# Predictions of a model fitted to DFT (not first-principles results)

[ML-DD-RSH-CAM] BiI₃ in P-31m, gallium substitutional on bismuth (remark: further charges may be stable): E(0/−) - E_VBM = 2.3 eV
[ML-HSE06 hybrid DFT] Ag₂Al₂Se₃S in C2, vanadium substitutional on silver (remark: further charges may be stable): E(0/−) - E_VBM = 2.6 eV
[ML-r²SCAN with HSE06 band edges] CuInYSe₃ in Cmcm, copper vacancy (remark: further charges may be stable): E(0/−) - E_VBM = 0.0 eV
[ML-HSE06 hybrid DFT] LiHoCdP₂ in P3m1, vanadium substitutional on lithium (remark: further charges may be stable; 4f levels left out): E(0/−) - E_VBM = 1.1 eV
[ML-r²SCAN with HSE06 band edges] BeZnGe₂As₄ in I-4, antisite zinc on the germanium sublattice (remark: further charges may be stable): E(0/−) - E_VBM = 0.0 eV
[ML-HSE06 hybrid DFT] Zn₂P₂O₇ in C2/m, cobalt substitutional on zinc (remark: further charges may be stable): E(0/−) - E_VBM = 5.1 eV
[ML-HSE06 hybrid DFT] MgP₂ in P4₃2₁2, indium substitutional on phosphorus (remark: further charges may be stable): E(0/−) - E_VBM = 1.5 eV
[ML-r²SCAN with HSE06 band edges] ZnMg₃(CO₃)₄ in R32, copper substitutional on magnesium (remark: further charges may be stable): E(0/−) - E_VBM = 3.9 eV
[ML-r²SCAN with HSE06 band edges] BaSiN₂ in Cmce, potassium substitutional on barium (remark: further charges may be stable): E(0/−) - E_VBM = 0.4 eV
[ML-HSE06 hybrid DFT] Bi2Se3 in C2/m, Ni on Bi's site (remark: further charges may be stable): E(0/−) - E_VBM = 0.1 eV
[ML-r²SCAN with HSE06 band edges] ZnSnO3 in R-3, O vacancy (remark: further charges may be stable): E(0/−) - E_VBM = 3.7 eV
[ML-r²SCAN+rVV10 with HSE06 band edges] K₃NbSe₄ in Pnma, tungsten substitutional on niobium (remark: further charges may be stable): E(0/−) - E_VBM = 2.5 eV
[ML-DD-RSH-CAM] H₂₀C₁₁Se₁₁O₆ in P321, antisite hydrogen on the carbon sublattice (remark: further charges may be stable): E(0/−) - E_VBM = 1.8 eV
[ML-r²SCAN with HSE06 band edges] BaZn₂(AsO₄)₂ in P2₁/c, gallium substitutional on zinc (remark: further charges may be stable): E(0/−) - E_VBM = 4.1 eV
[ML-r²SCAN+rVV10 with HSE06 band edges] ScPSe₃S in P-1, germanium substitutional on selenium (remark: further charges may be stable): E(0/−) - E_VBM = 1.5 eV
[ML-HSE06 hybrid DFT] LaScO₃ in Fm-3m, lanthanum vacancy (remark: further charges may be stable): E(0/−) - E_VBM = 0.8 eV
[ML-HSE06 hybrid DFT] La₄Al₂O₉ in P2₁/c, nitrogen substitutional on oxygen (remark: further charges may be stable): E(0/−) - E_VBM = 2.3 eV
[ML-HSE06 hybrid DFT] WSeO in P-3m1, antisite selenium on the tungsten sublattice (remark: further charges may be stable): E(0/−) - E_VBM = 0.8 eV
[ML-HSE06 hybrid DFT] CsRb3La3YS8 in I-42m, La on Y's site (remark: further charges may be stable): E(0/−) - E_VBM = 3.3 eV
[ML-DD-RSH-CAM] BeRh2O4 in C2/c, interstitial H (remark: further charges may be stable): E(0/−) - E_VBM = 3.0 eV
[ML-HSE06 hybrid DFT] Be₅Se₄S in Immm, phosphorus substitutional on sulfur (remark: further charges may be stable): E(0/−) - E_VBM = 0.7 eV
[ML-r²SCAN with HSE06 band edges] ZnMoO₄ in P2₁/c, native zinc interstitial (remark: further charges may be stable): E(0/−) - E_VBM = 4.2 eV
[ML-DD-RSH-CAM] Cs₂Rb₄Ni₉S₁₂ in P6₃/mmc, native sulfur interstitial (remark: further charges may be stable): E(0/−) - E_VBM = 2.2 eV
[ML-r²SCAN with HSE06 band edges] SiC in R3m, aluminum substitutional on carbon (remark: further charges may be stable): E(0/−) - E_VBM = 2.2 eV